Estimates for ideal, clean interfaces

Formula  Theory  Remark  Work of separation [J/m²]
Mo2N (100)/Pt (001) interface  surrogate r²SCAN+rVV10  this method has passed no lab check, and failed one on pairs that react  4.28
cubic TmAu (111)/hexagonal Sr (0001)  surrogate r²SCAN+rVV10  -  1.69
C2/m TaSb2(001) on R-3m RbDyS2(0001)  surrogate r²SCAN+rVV10  this method failed a lab check: work of separation  0.37
tetragonal Nb4N5 (001)/tetragonal Zr3GeO8 (001)  surrogate r²SCAN+rVV10  this method failed a lab check: work of separation  1.75
monoclinic TaTe2 (20-1)/hexagonal Ta3AlC2 (0001)  surrogate r²SCAN+rVV10  -  1.74
Fm-3m PbSe(100) on P4/nmm NdOCl(001)  surrogate r²SCAN+rVV10  -  0.25
Pm-3m TmMg(110) on P2/c GdTaO4(001)  surrogate r²SCAN+rVV10  this method failed a lab check: work of separation  1.76
trigonal PtTe2 (0001)/rhombohedral Ge4As2Te7 (0001)  surrogate r²SCAN+rVV10  this method failed a lab check: work of separation  0.43
P4/mmm CoPt(100) on Pnma BaCu2S2(100)  surrogate r²SCAN+rVV10  this method failed a lab check: work of separation  2.71
cubic VTc (110)/cubic LaPd3 (100)  surrogate r²SCAN+rVV10  -  4
orthorhombic PtSi (101)/hexagonal LiPd (10-10)  surrogate r²SCAN+rVV10  -  3.31
monoclinic Nb2Se (001)/hexagonal AuSn (10-11)  surrogate r²SCAN+rVV10  -  1.08
cubic YAg (100)/orthorhombic Rb2S3 (010)  surrogate r²SCAN+rVV10  this method failed a lab check: work of separation  3.26
cubic BaMoO3 (110)/tetragonal Ti5Se4 (100)  surrogate r²SCAN+rVV10  -  1.23
orthorhombic Pd2B (010)/cubic CoAl (110)  surrogate r²SCAN+rVV10  -  3.27
monoclinic ZnSiO3 (010)/tetragonal OsAl2 (101)  surrogate r²SCAN+rVV10  -  1.69
cubic LaMg3 (110)/tetragonal AlInAs2 (100) [zincblende (110)]  surrogate r²SCAN+rVV10  this method failed a lab check: work of separation  1.62
cubic Fe3Si (111)/cubic Ca3SnO (110)  surrogate r²SCAN+rVV10  this method failed a lab check: work of separation  1.66
cubic SrHg (100)/cubic HoRh (110)  surrogate r²SCAN+rVV10  -  1.83
cubic K (110)/rhombohedral Bi2Te2S (0001)  surrogate r²SCAN+rVV10  this method failed a lab check: work of separation  0.89
tetragonal Bi2O2Se (112)/cubic Ge (110)  surrogate r²SCAN+rVV10  -  0.92
R-3 CaPtF6(01-12) on Pnma LaFeO3(100)  surrogate r²SCAN+rVV10  -  1.24
tetragonal Pt3Ge (112)/cubic ZnAl2O4 (110)  surrogate r²SCAN+rVV10  this method failed a lab check: work of separation  1.46
P63/mmc Ho(0001) on Pm-3m MgAg(110)  surrogate r²SCAN+rVV10  -  2.19